formula	symmetry	case	method	remark	result
β-Al0.5In0.5GaO3/β-Ga2O3 heterojunction, strained to β-AlGaO3 (−201)	-	-	an ML model of a dielectric-dependent hybrid with spin–orbit coupling	this method failed a lab check	VBM of β-Al0.5In0.5GaO3 relative to β-Ga2O3 0.5 eV
amorphous Si43Al29La28 oxide	-	-	ML-r²SCAN+rVV10	a learned potential made the glass	material density 3.9 g cm⁻³
Ca6Zn3Fe4Pt2	Immm	-	ML-DFT (r2SCAN)	-	plasma frequency 2.4 eV
AlIrV2O8	No. 12	-	ML-hybrid DFT (HSE06)	-	estimated bandgap 2.5 eV
CoSe(21-30)	No. 194	-	ML-r²SCAN+rVV10	-	electron work function 5.2 eV
WMn2P12	No. 15	strontium at the manganese position (SrMn)	ML-r²SCAN with HSE06 band edges	further charges may be stable	transition level ε(0/-) measured from the VBM 0.3 eV
GaP(110) (F-43m) contacted by CrB4(001) (Pnnm)	-	-	ML-r²SCAN+rVV10 with HSE06 band edges	this method failed a lab check	n-type barrier height 1.1 eV
monolayer WSSe (Se side down) on Tl(0001)	-	-	ML-r²SCAN+rVV10	-	W_ad (unrelaxed) 0.4 J/m²
Ba3MgB5O10(PO4)	No. 15	-	ML-hybrid DFT (HSE06)	-	electronic part of the relative permittivity (ε_el) 2.7
TiPdZn2	Fm-3m	(211) surface	ML-DFT (r2SCAN)	-	electron work function 4.2 eV
PtTe	P63/mmc	(10-10) surface	ML-DFT (r2SCAN)	-	electron work function 4.8 eV
Rb3In(OH)6	No. 167	-	ML-hybrid DFT (HSE06)	-	electronic part of the relative permittivity (ε_el) 2.5
SrTeSe2	No. 6	nitrogen at the selenium position (NSe), optimal growth conditions for forming the defect	ML-r²SCAN+rVV10 with HSE06 band edges	further charges may be stable	formation energy (E_F = E_g/2) 3.4 eV
a-Al0.88La0.12O1.5	-	-	ML-DFT (r2SCAN)	a learned potential made the glass	static dielectric constant ε_0 11
a-Ge0.19As0.19Se0.35S0.27	-	-	ML-r²SCAN+D3	a learned potential made the glass	form. energy -0.1 eV/atom
a-Ge0.13Se0.09S0.78	-	-	ML-r²SCAN+D3	a learned potential made the glass	form. energy -0.1 eV/atom
Nd2Ni2Al	No. 71	-	ML-DFT (r2SCAN)	-	bulk modulus B 83 GPa
AgTaO3/BiScO3 heterojunction, strained to LaYO3 (001)	-	-	an ML model of a dielectric-dependent hybrid with spin–orbit coupling	this method failed a lab check	VBM of AgTaO3 relative to BiScO3 0.0 eV
Ba3CrO6	No. 148	-	ML-DD-RSH-CAM with spin-orbit coupling	-	estimated bandgap 3.0 eV
Mg12Si6Ni7Te14	No. 51	-	ML-r²SCAN, from the Fermi surface	-	⟨ħω_p⟩ 2.0 eV
a-Zr0.5Ta0.38Ba0.12O2.07	-	-	ML-DFT (r2SCAN)	a learned potential made the glass	static dielectric constant ε_0 20
ordered ZnTe0.6Se0.4	No. 5	-	ML-r²SCAN+rVV10	-	hole effective mass m_h* 0.5 mₑ
MnZnGa	No. 189	-	ML-DFT (r2SCAN)	-	bulk modulus B 86 GPa
InGaAs2	P-4m2	As on In's site	ML-r²SCAN+rVV10 with HSE06 band edges	further charges may be stable	transition level ε(+/0) measured from the VBM 0.6 eV